## junction between In0.9375Ga0.0625As0.9375Sb0.0625 and In0.9375Al0.0625As0.125P0.875, coherently strained to (001)-oriented In0.6875Ga0.3125As
ML-HSE06+SOC results
remark: this method failed a lab check
valence band offset ΔE_v (positive if lower in In0.9375Al0.0625As0.125P0.875): 0.52 eV

## junction between InGaAs (31.25% In) and germanium, coherently strained to (001)-oriented InP
ML-HSE06+SOC results
remark: this method failed a lab check
valence band offset ΔE_v (positive if lower in Ge): -0.56 eV

## junction between InGaP (50% In) and Al0.4375Ga0.5625As0.8125P0.1875, coherently strained to (001)-oriented GaAs
ML-HSE06+SOC results
remark: this method failed a lab check
valence band offset ΔE_v (positive if lower in Al0.4375Ga0.5625As0.8125P0.1875): -0.17 eV

## junction between CdSSe (93.75% Se) and ZnSeTe (37.5% Te), coherently strained to (110)-oriented GaSb
ML-HSE06+SOC results
remark: this method failed a lab check
valence band offset ΔE_v (positive if lower in ZnSe0.625Te0.375): -0.56 eV

## junction between Zn0.8125Mg0.1875S0.0625Se0.9375 and InGaAs (6.25% In), coherently strained to (001)-oriented In0.125Al0.875As
ML-HSE06+SOC results
remark: this method failed a lab check
valence band offset ΔE_v (positive if lower in In0.0625Ga0.9375As): -1.11 eV

## junction between gallium antimonide and Al0.375Ga0.625As0.6875Sb0.3125, coherently strained to (110)-oriented GaSb
ML-HSE06+SOC results
remark: this method failed a lab check
valence band offset ΔE_v (positive if lower in Al0.375Ga0.625As0.6875Sb0.3125): 0.34 eV

## Cd0.625Mg0.375Se/In0.0625Al0.9375As on ZnSe0.5Te0.5(001)
ML-HSE06+SOC results
remark: this method failed a lab check
valence band offset ΔE_v (positive if lower in In0.0625Al0.9375As): -0.81 eV

## junction between zinc telluride and ZnSeTe (68.75% Te), coherently strained to (001)-oriented ZnTe
ML-HSE06+SOC results
remark: this method failed a lab check
valence band offset ΔE_v (positive if lower in ZnSe0.3125Te0.6875): 0.12 eV

## junction between In0.75Ga0.25As0.5625P0.4375 and Hg0.0625Zn0.1875Cd0.75S, coherently strained to (001)-oriented InAs0.3125P0.6875
ML-HSE06+SOC results
remark: this method failed a lab check
valence band offset ΔE_v (positive if lower in Hg0.0625Zn0.1875Cd0.75S): 1.00 eV

## junction between aluminum arsenide and CdMgS (25% Cd), coherently strained to (001)-oriented Si0.25Ge0.75
ML-HSE06+SOC results
remark: this method failed a lab check
valence band offset ΔE_v (positive if lower in Cd0.25Mg0.75S): 1.87 eV

## junction between aluminum arsenide and GaAs0.1875P0.375Sb0.4375, coherently strained to (110)-oriented Ge
ML-HSE06+SOC results
remark: this method failed a lab check
valence band offset ΔE_v (positive if lower in GaAs0.1875P0.375Sb0.4375): -1.02 eV

## junction between InAlSb (31.25% In) and cadmium telluride, coherently strained to (001)-oriented Zn0.125Cd0.875Te
ML-HSE06+SOC results
remark: this method failed a lab check
valence band offset ΔE_v (positive if lower in CdTe): 0.51 eV